Surrogate-model predictions

- anatase TiO2, C on O's site next to interstitial Be: ML-estimated HSE06 stabilization energy of the pair in C_O(+4) + Be_i(+2) → C_O–Be_i(+6) -0.52 eV
- Si-I, complex formed by an interstitial copper atom and an interstitial vanadium atom: ML-DFT-HSE06 (remark: shallow levels aren't counted) ε(0/+) − Ev 0.69 eV
- monoclinic ZrO2, Ba on Zr's site next to Sn on Zr's site: estimated HSE06 (remark: shallow levels aren't counted) E(+1/0) − E_VBM 0.65 eV
- α-Al2O3, C replacing an O atom beside As replacing an Al atom: estimated HSE06 binding energy evaluated at the valence band's top -3.34 eV
- beta-Ga2O3 (C2/m), Li_Ga-Se_O complex: ML-predicted HSE06 stabilization energy of the pair in Li_Ga(0) + Se_O(+2) → Li_Ga–Se_O(+2) 3.98 eV
- rutile SnO2 (P42/mnm), O vacancy paired with interstitial Mn: ML-HSE06 (remark: shallow levels aren't counted) transition level above valence band (+2/+1) 2.22 eV
- h-BN (P63/mmc), complex of interstitial Cr and the Si_B substitutional defect at nearest-neighbour separation: ML-estimated HSE06 (remark: shallow levels aren't counted) +1/0 level, VBM-referenced 3.54 eV
- In0.5Ga0.5As, with In and Ga in alternate (001) planes (the real alloy is mostly random), P at a site normally held by As and the Ag_Ga substitutional defect on neighbouring sites: ML-HSE06 energy gain upon Ag_Ga(0) + P_As(0) → Ag_Ga–P_As(0) 0.24 eV
- HfZrO4 (Pc), B_Zr substitution next to a W_Hf substitution, an ordered alloy: estimated HSE06 (remark: shallow levels aren't counted) distance of the +2/+1 level below the conduction band 4.83 eV
- w-AlN, Ge on the Al sublattice paired with Mo occupying one Al site at nearest-neighbour distance: ML-HSE06 charge-conserving binding energy for Ge_Al(+1) + Mo_Al(+1) → Ge_Al–Mo_Al(+2) -0.48 eV
- 4H-SiC, O at a site normally held by C and Nb substituting for C side by side: ML-estimated HSE06 binding energy associated with Nb_C(+1) + O_C(+2) → Nb_C–O_C(+3) -0.27 eV
- TiN (Fm-3m), vacancy-mediated P_N (V_N partner), rock-salt: ML-estimated r2SCAN energy barrier for diffusion (excluding formation) 3.94 eV
- zinc-blende ZnS (F-43m), Al on Zn's site next to interstitial F: surrogate HSE06 energy released by the reaction Al_Zn(+1) + F_i(-1) → Al_Zn–F_i(0) 0.74 eV
- cubic CdTe, sodium on the cadmium site next to a copper interstitial: estimated HSE06 complex binding energy with E_F at the conduction band's bottom 0.49 eV
- quartz-type GeO2, nearest-neighbor pair of a Sc_Ge substitution and an Al atom occupying a Ge site: ML-HSE06 fixed-charge binding energy for Al_Ge(0) + Sc_Ge(+1) → Al_Ge–Sc_Ge(+1) 1.21 eV
- Ti, Br on Ti moving with a neighbouring V_Ti, hcp: ML-r2SCAN hopping barrier for long-range diffusion 0.94 eV
- wurtzite ZnO, Li_i-Zn_i complex: ML-predicted HSE06 binding energy in the neutral charge state -0.32 eV
- InGaZnO4 (P2/m), H interstitial next to the Ga-on-Zn substitution, an ordered alloy: estimated HSE06 E_B (neutral) -0.49 eV
- orthorhombic NiSi, vacancy-mediated Sn_Si (V_Si partner): ML-estimated r2SCAN migration barrier 1.88 eV
- A-type La2O3, single Mn atom replacing La paired with the Zn_La substitutional defect at nearest-neighbour distance: ML-estimated HSE06 binding energy of the complex formed via Mn_La(+2) + Zn_La(0) → Mn_La–Zn_La(+2) 0.55 eV
- cuprite Cu2O, Nb on interstitial sites in charge state +1: ML-predicted HSE06 activation energy for migration 1.04 eV
- zircon-type ZrSiO4, extra Cl atom between lattice sites adjacent to a single Ni atom replacing Zr: ML-estimated HSE06 pair binding energy at total charge -3 0.09 eV
- 2H-MoS2, C_S substitutional defect directly beside La occupying one Mo site: ML-estimated HSE06 (remark: shallow levels aren't counted) ε(-1/-2) − E_V 1.29 eV
- BeO (P63mc), interstitial W atom with charge +6, wurtzite: ML-predicted r2SCAN rate-limiting migration barrier 3.8 eV